At the ML-r2SCAN shifted to the HSE06 gap level, ScAgSeTe [P21] shows a direct absorption edge (α = 10 μm⁻¹) of 2.15 eV.
According to ML-r2SCAN shifted to the HSE06 gap, cadmium telluromolybdate (CdMoTeO6) [P-31c, no. 163] has a direct absorption edge (α = 10 μm⁻¹) of 2.91 eV.
At the ML-r2SCAN shifted to the HSE06 gap level, Au(BF4)3 [P63/m] shows a direct absorption edge (α = 10 μm⁻¹) of 3.62 eV.
At the ML-r2SCAN+rVV10 shifted to the HSE06 gap level, Fr2AgCl7 [Pna2_1, no. 33] shows a direct absorption edge (α = 10 μm⁻¹) of 2.10 eV.
At the ML-r2SCAN+U shifted to the HSE06 gap level, Y2NiTiO6 [P2_1/c, no. 14] shows a direct absorption edge (α = 10 μm⁻¹) of 4.72 eV.
At the ML-r2SCAN shifted to the HSE06 gap level, Sr6Nb2InIrO14 [C2, no. 5] shows a direct absorption edge (α = 10 μm⁻¹) of 3.78 eV.
At the ML-r2SCAN+U+rVV10 shifted to the HSE06 gap level, Ba2CrO3Cl [P4/nmm, no. 129] shows a direct absorption edge (α = 10 μm⁻¹) of 4.87 eV.
At the ML-r2SCAN+rVV10 shifted to the HSE06 gap level, CsS2Se3 [C2, no. 5] shows a direct absorption edge (α = 10 μm⁻¹) of 2.58 eV.
At the ML-r2SCAN+rVV10 shifted to the HSE06 gap level, Si7H25C12N3O4 [I4_1/acd, no. 142] shows a direct absorption edge (α = 10 μm⁻¹) of 6.04 eV.
At the ML-r2SCAN shifted to the HSE06 gap level, AgCuCdSiSe4 [I-4, no. 82] shows a direct absorption edge (α = 10 μm⁻¹) of 2.70 eV.
According to ML-r2SCAN+U shifted to the HSE06 gap, Mg9Ti10O24 [P-1, no. 2] has a direct absorption edge (α = 10 μm⁻¹) of 2.44 eV.
According to ML-r2SCAN shifted to the HSE06 gap, SrSiOS2 [P2_12_12_1, no. 19] has a direct absorption edge (α = 10 μm⁻¹) of 5.63 eV.
According to ML-r2SCAN shifted to the HSE06 gap, magnesium disulfate (MgS2O7) [P2_1, no. 4] has a direct absorption edge (α = 10 μm⁻¹) of 9.34 eV.
According to ML-r2SCAN+rVV10 shifted to the HSE06 gap, Ca6PN2I3 [C2/m, no. 12] has a direct absorption edge (α = 10 μm⁻¹) of 3.41 eV.
At the ML-r2SCAN+rVV10 shifted to the HSE06 gap level, Fr2EuI4 [I4/mmm, no. 139] shows a direct absorption edge (α = 10 μm⁻¹) of 4.27 eV.
At the ML-r2SCAN shifted to the HSE06 gap level, β-barium aluminum pentafluoride shows a direct absorption edge (α = 10 μm⁻¹) of 10.50 eV.
At the ML-r2SCAN+rVV10 shifted to the HSE06 gap level, K2AsP2 [Fmmm, no. 69] shows a direct absorption edge (α = 10 μm⁻¹) of 1.79 eV.
At the ML-r2SCAN+rVV10 shifted to the HSE06 gap level, Sr3In2GaAg3Te9 [P-1, no. 2] shows a direct absorption edge (α = 10 μm⁻¹) of 2.33 eV.
At the ML-r2SCAN shifted to the HSE06 gap + spin-orbit coupling level, Zn2GaF7 [P4/mmm, no. 123] shows a direct absorption edge (α = 10 μm⁻¹) of 7.85 eV.
According to ML-r2SCAN+rVV10 shifted to the HSE06 gap, Tl3Y2NpS6 [C2/m, no. 12] has a direct absorption edge (α = 10 μm⁻¹) of 3.09 eV.
According to ML-r2SCAN shifted to the HSE06 gap, NaCr5S8 [Cm] has a direct absorption edge (α = 10 μm⁻¹) of 2.49 eV.
At the ML-r2SCAN shifted to the HSE06 gap level, Sr2GaGeP [P2_1/m, no. 11] shows a direct absorption edge (α = 10 μm⁻¹) of 1.33 eV.
According to ML-r2SCAN+rVV10 shifted to the HSE06 gap, Hg2CrF8 [P-1, no. 2] has a direct absorption edge (α = 10 μm⁻¹) of 4.05 eV.
According to ML-r2SCAN+rVV10 shifted to the HSE06 gap, KGdMgSe3 [Cmcm, no. 63] has a direct absorption edge (α = 10 μm⁻¹) of 3.84 eV.
According to ML-r2SCAN+rVV10 shifted to the HSE06 gap, KTlAt4 [Pnna, no. 52] has a direct absorption edge (α = 10 μm⁻¹) of 2.27 eV.
According to ML-r2SCAN shifted to the HSE06 gap, SnSeO3 [P2_1/c, no. 14] has a direct absorption edge (α = 10 μm⁻¹) of 4.46 eV.
At the ML-r2SCAN+rVV10 shifted to the HSE06 gap level, C5H10N2O6 [P21] shows a direct absorption edge (α = 10 μm⁻¹) of 6.52 eV.
According to ML-r2SCAN+rVV10 shifted to the HSE06 gap, Mg2TeCl2 [R-3m, no. 166] has a direct absorption edge (α = 10 μm⁻¹) of 4.41 eV.
At the ML-r2SCAN shifted to the HSE06 gap level, KAcSiO4 [P2_1/m, no. 11] shows a direct absorption edge (α = 10 μm⁻¹) of 7.37 eV.
At the ML-r2SCAN shifted to the HSE06 gap level, Nd4Si3S12 [R3c, no. 161] shows a direct absorption edge (α = 10 μm⁻¹) of 3.86 eV.
At the ML-r2SCAN+U shifted to the HSE06 gap level, NH4Fe(HVO4)2 [P-1, no. 2] shows a direct absorption edge (α = 10 μm⁻¹) of 3.86 eV.
At the ML-r2SCAN shifted to the HSE06 gap level, Tl2Pt4O9 [C2/m] shows a direct absorption edge (α = 10 μm⁻¹) of 2.93 eV.